Machine-learning estimates, not calculations

According to estimated r2SCAN+rVV10, TaO2(101) (P42/mnm) on a Pt2B(0001) (P63/mmc) substrate has a work per unit area to separate the interface into two free surfaces of 2.56 J/m2.
According to estimated r2SCAN+rVV10, ThSe(100) (Fm-3m) on a Hf3AlN(001) (Cmcm) substrate has a work per unit area to separate the interface into two free surfaces of 1.56 J/m2.
According to estimated r2SCAN+rVV10, a Pb(001)/B-terminated HfB2(0001) (aluminium diboride structure) stack (remark: this method has passed no lab check, and failed one on pairs that react) has a reversible work per unit area to separate the interface into two free surfaces of 2.02 J/m2.
At the estimated r2SCAN+rVV10 level, Cu2GeTe3(010) (Imm2) on a VN(100) (Fm-3m) substrate shows a work per unit area to separate the interface into two free surfaces of 0.66 J/m2.
According to estimated r2SCAN+rVV10, V2AlC(0001) (P63/mmc) on an YCrO3(100) (Pnma) substrate (remark: this method failed a lab check: work of separation) has a work per unit area to separate the interface into two free surfaces of 3.24 J/m2.
According to estimated r2SCAN+rVV10, NdSb(100) (Fm-3m) on a Ti4O5(001) (I4/m) substrate has a work per unit area to separate the interface into two free surfaces of 1.52 J/m2.
According to estimated r2SCAN+rVV10, LaAsTe(100) (Pnma) on a XeF2(101) (I4/mmm) substrate has a work per unit area to separate the interface into two free surfaces of 2.23 J/m2.
According to estimated r2SCAN+rVV10, SrGa4(112) (I4/mmm) on a HoAs(100) (Fm-3m) substrate has a work per unit area to separate the interface into two free surfaces of 1.08 J/m2.
According to estimated r2SCAN+rVV10, Na(110) on LaInO3(001) (orthorhombic perovskite structure) (remark: this method failed a lab check: a work of adhesion's change between two substrates) has a reversible work per unit area to separate the interface into two free surfaces of 1.16 J/m2.
According to estimated r2SCAN+rVV10, P63mc MgTe(11-20) on Cmcm InI(010) has a work per unit area to separate the interface into two free surfaces of 0.23 J/m2.
According to estimated r2SCAN+rVV10, Ni3Si(100) (Pm-3m) on a LaZn5(11-21) (P6/mmm) substrate has a work per unit area to separate the interface into two free surfaces of 3.74 J/m2.
At the estimated r2SCAN+rVV10 level, Nb6C5(021) (C2/m) on a Nb(110) (Im-3m) substrate shows a work per unit area to separate the interface into two free surfaces of 4.17 J/m2.
At the estimated r2SCAN+rVV10 level, YNiSb(110) (F-43m) on a GdGaO3(100) (Pnma) substrate shows a work per unit area to separate the interface into two free surfaces of 1.47 J/m2.
According to estimated r2SCAN+rVV10, Mo(111) (Im-3m) on a PbSe(111) (Fm-3m) substrate (remark: this method failed a lab check: work of separation) has a work per unit area to separate the interface into two free surfaces of 2.34 J/m2.
At the estimated r2SCAN+rVV10 level, P6/mmm LaGa2(10-12) on F-43m BeSe(110) (remark: this method failed a lab check: work of separation) shows a work per unit area to separate the interface into two free surfaces of 0.79 J/m2.
At the estimated r2SCAN+rVV10 level, C2/m CuAl(001) on Fm-3m YP(100) shows a work per unit area to separate the interface into two free surfaces of 1.76 J/m2.
According to estimated r2SCAN+rVV10, PtSi(101) (Pnma) on an AgAuF4(110) (I4/mcm) substrate (remark: this method failed a lab check: work of separation) has a work per unit area to separate the interface into two free surfaces of 1.51 J/m2.
At the estimated r2SCAN+rVV10 level, Se(10-10) (P3121) on a CaPtF6(11-20) (R-3) substrate shows a work per unit area to separate the interface into two free surfaces of 0.41 J/m2.
According to estimated r2SCAN+rVV10, TiRe(100) (Pm-3m) on a GaSb(100) (F-43m) substrate (remark: this method failed a lab check: work of separation) has a work per unit area to separate the interface into two free surfaces of 3.37 J/m2.
According to estimated r2SCAN+rVV10, LaTe(100) (Fm-3m) on a Ta2Se(001) (P4/nmm) substrate has a work per unit area to separate the interface into two free surfaces of 0.99 J/m2.
According to estimated r2SCAN+rVV10, GdSb(100) (Fm-3m) on a LaMg2(100) (Fd-3m) substrate has a work per unit area to separate the interface into two free surfaces of 1.99 J/m2.
At the estimated r2SCAN+rVV10 level, Pm-3m TmIn3(110) on Pm-3m ZrRh3(110) shows a work per unit area to separate the interface into two free surfaces of 3.57 J/m2.
At the estimated r2SCAN+rVV10 level, C2/m CoGe(001) on P4/mmm MnPt(001) shows a work per unit area to separate the interface into two free surfaces of 4.2 J/m2.
According to estimated r2SCAN+rVV10, an Ir(001)/W2B(101) (CuAl2 structure) stack (remark: this method has passed no lab check, and failed one on pairs that react) has a reversible work per unit area to separate the interface into two free surfaces of 6.38 J/m2.
At the estimated r2SCAN+rVV10 level, IrO2(100) (P42/mnm) on a SrCN2(01-12) (R-3m) substrate (remark: this method failed a lab check: work of separation) shows a work per unit area to separate the interface into two free surfaces of 1.26 J/m2.
According to estimated r2SCAN+rVV10, HfIr3(100) (Pm-3m) on a SiC(100) (F-43m) substrate (remark: this method failed a lab check: work of separation) has a work per unit area to separate the interface into two free surfaces of 6.51 J/m2.
According to estimated r2SCAN+rVV10, Ti5Se4(110) (I4/m) on a CuCrO2(1-102) (R-3m) substrate (remark: this method failed a lab check: work of separation) has a work per unit area to separate the interface into two free surfaces of 0.93 J/m2.
At the estimated r2SCAN+rVV10 level, Pnnm NiSb2(101) on F-43m ScPtSb(100) (remark: this method failed a lab check: work of separation) shows a work per unit area to separate the interface into two free surfaces of 1.76 J/m2.
According to estimated r2SCAN+rVV10, Mo5Si3(100) (I4/mcm) on an AgYTe2(001) (P-421m) substrate (remark: this method failed a lab check: work of separation) has a work per unit area to separate the interface into two free surfaces of 1.66 J/m2.
According to estimated r2SCAN+rVV10, PdTe(10-10) (P63/mmc) on a Nb3Al2C(110) (P4132) substrate has a work per unit area to separate the interface into two free surfaces of 2.55 J/m2.
According to estimated r2SCAN+rVV10, Fm-3m Co2FeAl(110) on Cmcm ScGe2(010) has a work per unit area to separate the interface into two free surfaces of 3.32 J/m2.
At the estimated r2SCAN+rVV10 level, Ti2GaN(0001) (P63/mmc) on a Mg(10-10) (P63/mmc) substrate shows a work per unit area to separate the interface into two free surfaces of 2.99 J/m2.